F8MgPdRa (space group P-1) | ML-DFT-r2SCAN | CBM effective mass 8 m_e
CuHgInTe3 (space group Cm), N on Te's site | an ML model of the study of a defect (r2SCAN+rVV10, against HSE06's band edges) (remark: further charges may be stable) | E_form (mid-gap Fermi level, growth conditions favoring the defect) 3.1 eV
junction between Mg0.9375Cd0.0625Se and Ga0.25In0.75As (substrate: InP(110)) | ML-HSE06 + spin-orbit coupling (remark: this method failed a lab check) | valence band offset (first layer relative to the second layer) -1.8 eV
GaAs0.6875P0.3125/In0.0625Al0.875Ga0.0625P on Si0.25Ge0.75(001) | ML-HSE06 + spin-orbit coupling (remark: this method failed a lab check) | valence band offset (first layer relative to the second layer) 0.8 eV
GeHgK2O4 (space group I-42m) | ML-r2SCANh | electronic contribution to the dielectric constant 3.2
Hf5Ga3 on top of Si(111), with segregated H | ML-DFT-r2SCAN | interfacial energy σ 0.2 J m-2
amorphous Ga24Si24Te52 | an ML model of a learned potential | density 4.6 g/cc
double perovskite Ca2InNbO6, T/K = 300 | ML-DFT-r2SCAN | isotopically pure lattice thermal conductivity 5 W/mK
strontium lutetium oxide (space group Fd-3m) | ML-HSE06, on the structure from r2SCAN | optical dielectric constant ε∞ calculated with HSE06 3.4
junction between β-AlGa0.75In0.25O3 and β-Lu2O3 (substrate: β-Ga2O3(−201)) | an ML model of a dielectric-dependent hybrid + spin-orbit coupling (remark: this method failed a lab check) | valence band offset (first layer relative to the second layer) -0.7 eV
N10Sc (space group Im-3) | ML-DFT-HSE06 | estimated E_gap 0.2 eV
AsCsS2 (space group C2/m) | ML-r2SCAN+rVV10 | bulk modulus B 15 GPa
K4Mg2OSe3 (space group Cm), (101) facet | ML-DFT-r2SCAN | γ_surf 0.3 J m-2
Al2N4SiZn (space group I-42m), Al–Si antisite pair, charge: 0 | ML-DFT-r2SCAN | close anti-site pair energy 0.8 eV
N20Sc3Zr15 (space group P-3), neutral vacancy on the nitrogen sublattice, N-rich chemical potentials | ML-DFT-r2SCAN | energy of formation 3.5 eV
SrMg2GeS4 (space group P3221), Mg vacancy | ML-DD-RSH-CAM (remark: further charges may be stable) | acceptor ionization energy (0/1-) 0.6 eV
amorphous Bi17Te83 | ML-r2SCAN with HSE06's shift (remark: a learned potential made the glass; this method failed a lab check) | estimated band gap energy by the Tauc method 0.6 eV
Be3PdTe4 (space group P4_2/mmc) | ML-r2SCAN+rVV10 | mh 0.5 m_e
C6H12MnN8O2 (space group C2/c) | ML-DFT-r2SCAN | ε_elec from r2SCAN 2.8
Co2GeNiRuTa (space group Imma) | ML-DFT-r2SCAN | G 100 GPa
EuGeSe7Y2 (space group P3m1) | ML-r2SCAN+rVV10 | bulk modulus B 32 GPa
Sm3YO6 (space group R-3), Sm migration by the interstitial mechanism, charge: 3, path: the easiest | ML-HSE06 on a learned potential's paths | migration energy barrier 1.4 eV
MoN4Ti4 (space group I4/m), (100) facet | ML-DFT-r2SCAN | γ_surf 2.3 J m-2
Pd3Co3Ga2Sn (space group P-62m) | ML-DFT-r2SCAN | ΔEf -0.2 eV atom⁻¹
Mg40CdZn7N32 (space group Imm2), Mn on Zn's site, in the growth that favours it most | ML-r2SCAN with HSE06 band edges (remark: further charges may be stable) | formation energy for EF in the middle of the band gap 0.0 eV
monolayer BiOBr on PtTe | ML-r2SCAN+rVV10 with HSE06 band edges (remark: this method failed a lab check) | barrier height ΦBn 0.0 eV
CN3Ti4 (space group P2/c), (121) facet | ML-DFT-r2SCAN | γ_surf 1.6 J m-2
CdO6Tl2 (space group C2/m) | ML-r2SCAN+U+rVV10 | ΔEf -0.6 eV atom⁻¹
Ir3MnZn12 (space group P4/mmm), (112) facet | ML-DFT-r2SCAN | γ_surf 1.3 J m-2
orthorhombic GeSe(100) on a cubic ZnS(100) substrate | ML-r2SCAN+rVV10 with HSE06 band edges | valence band offset (film relative to the substrate) 0.8 eV
thulium nitrate (space group P2) | ML-DFT-r2SCAN | ε_elec from r2SCAN 2.5
CsSrTaS4 (space group P21/m) | ML-r2SCAN+rVV10 | estimated E_gap 3.0 eV